Surrogate-model predictions for real and hypothetical materials.

Compound, Symmetry, Case, Method, Remark, Result
ordered Ba₁.₅Ca₀.₅GeO₄, P3̄m1, -, ML-r2SCAN, -, hole mass 5.1 m_e
Y₆PdSb₂, P6̄2m, "Vac_Sb migration, path: the easiest", ML-r2SCAN+rVV10 on a learned potential's paths, -, migration barrier 1.84 eV
amorphous Fe74Ta16Cu5Zr5, -, -, ML-r2SCAN, a learned potential made the glass, density 9.72 g/cm³
crystalline NbW/HfSiO₄, -, -, ML-r2SCAN, a learned potential made the glass; this method failed a lab check, effective work function 4.19 eV
ordered Rb₁.₅Na₀.₅TeO₃, P3̄m1, -, ML-r2SCAN, -, hole mass 5.0 m_e
"glassy Ge–Si–S (26 at.% Ge, 17 at.% Si and 57 at.% S)", -, -, ML-r2SCAN+D3, a learned potential made the glass, estimated gap without tail states 2.18 eV
Fm3̄m SrO(100) covered by Pm3̄n W(110), -, -, ML-r2SCAN+rVV10, this method failed a lab check, work of separation 1.72 J/m²
CaRuSi3, I4mm, -, ML-r2SCAN, -, formation energy -0.49 eV/atom
MgRuTeO₆, Pnn2, -, ML-r2SCAN, -, formation energy -1.54 eV/atom
Rb₂K₂TiO₄, C2/m, temperature: 300, ML-r2SCAN, -, mean lattice thermal conductivity with one isotope of each element at 300 K by the Boltzmann equation in r2SCAN 0.96 W/(m K)
"glassy Si–As–S (6 at.% Si, 17 at.% As and 77 at.% S)", -, -, an ML model of a learned potential, -, density 2.30 g/cm³
Nb₅C₆, P6₃/mcm, "Vac_C migration, path: the easiest", ML-r2SCAN on a learned potential's paths, -, migration barrier 2.76 eV
Rb₃PrV₂O₈, P3̄m1, -, ML-r2SCAN, -, electronic permittivity 3.12
NbYSe₅ bilayer, -, -, ML-r2SCAN+rVV10, this method failed a lab check, work of separation 0.358 J/m²
LaMg₁₀P₄W, Immm, (101)-oriented surface, ML-r2SCAN, -, work function 3.14 eV
ordered Ga₀.₇₅Al₀.₂₅P, I4̄2m, Mg incorporated on the Ga sublattice (Mg_Ga), ML-HSE06, further charges may be stable, transition level above valence band (+1/0) 0.01 eV